Q: What does ML-DFT (r2SCAN) give for CdZnMn₂Te₄ in No. 121?
A: The modulus of rigidity (G) is 15.2 GPa.

Task: estimate the ML-r²SCAN+rVV10 with HSE06 band edges result for Fm-3m PbS(100) on I-42d CuGaTe2(110).
Answer: E_v(PbS) - E_v(CuGaTe₂) -0.33 eV

Task: estimate the ML-hybrid DFT (HSE06) result for Sc₂Sn₉Ir₃F₁₅ in No. 52.
Answer: estimated band gap 2.15 eV

Q: What does ML-DFT (PBEsol) give for the (100) surface of ZrSi in Pnma?
A: The vacuum work function is 3.19 eV.

Q: What does ML-DFT (r2SCAN) give for Y₃RhS₃O₆ in No. 132?
A: The direction-averaged coefficient of linear thermal expansion (CLTE) at 300 K is 9.7 10⁻⁶/K.

Task: estimate the ML-r²SCAN+rVV10 with HSE06 band edges result for fcc Pd (100)/tetragonal AgInS₂ (101) (remark: this method failed a lab check).
Answer: E_c − E_F at the interface 0.34 eV

Task: estimate the ML-r²SCAN+rVV10 result for 87.6WO₃–7.3Al₂O₃–5.1La₂O₃ glass (mol%) (remark: a learned potential made the glass).
Answer: density 5.31 g/cm3

Task: estimate the ML-r²SCAN+rVV10 with HSE06 band edges result for bcc W (100)/rhombohedral SbI₃ (011̄2) (remark: this method failed a lab check).
Answer: E_c − E_F at the interface 0.99 eV

Q: What does ML-DFT (r2SCAN) give for Nb₂Zr₂PbN₃ in No. 166?
A: The bulk elastic modulus is 189 GPa.

Task: estimate the ML-DFT (r2SCAN) result for Na₅AlS₄ in No. 11 (remark: without LO-TO splitting).
Answer: maximum zone-center phonon frequency (no LO-TO splitting) 452 cm^-1

Task: estimate the ML-DFT (r2SCAN) result for Ta5Ru6Al in Immm.
Answer: resistivity ρ at 300 K 83 μΩ-cm

Q: What does ML-DFT (r2SCAN) give for a CoSn₂ contact on Ga₂AsSb (110)?
A: The interface energy E_int is 0.59 J m⁻².

Q: What does ML-DFT (r2SCAN) give for TaNi₄Pt in No. 216?
A: The bulk elastic modulus is 260 GPa.

Task: estimate the ML-DFT (r2SCAN) result for Dy₂Ga₈CuSi₂ in No. 160.
Answer: plasma frequency ω_p 4.47 eV

Task: estimate the ML-r²SCAN+rVV10 result for monolayer ZrSe3 on TaSe2.
Answer: unrelaxed work of adhesion 0.30 J m⁻²

Task: estimate the ML-DFT (r2SCAN) result for a dilute Te solute in Hf in P63/mmc.
Answer: heat of solution with respect to the pure elemental solute -0.29 eV